formula; symmetry; theory; result
Ca2MgCu2; Immm; ML-DFT-r2SCAN; electrical resistivity times electron mean free path (ρ·λ) for transport along the best axis 11.2 ×10⁻¹⁶ Ω m²
LaHf4Ga2Si2Pt; I4/mmm, tetragonal; ML-DFT-r2SCAN; position of the lowest plasmon resonance 15.6 eV
barium digermanide (BaGe2); P-3m1, trigonal; ML-DFT-r2SCAN; ε2 at 3 eV excluding the intraband (Drude) term 17.5
IrBiMo6S2; P-1; ML-DFT-r2SCAN; bare intraband plasma frequency ħω_p 2.64 eV
ordered BaTe0.5Se0.5; R-3m, rhombohedral; ML-r²SCAN+rVV10; F_vib(298 K) -69 meV per atom
C15 NdMg2(100)/β-Lu2Si2O7(110); -; ML-r²SCAN+rVV10; interface dipole 0.46 eV
Ni2PbRb3F9; P-3m1, trigonal; ML-r²SCAN+U shifted to the HSE06 gap; n at 589 nm 1.60
KAg4F5; C2/m; ML-r²SCAN shifted to the HSE06 gap; estimated absorption onset relative to the band gap 0.721 eV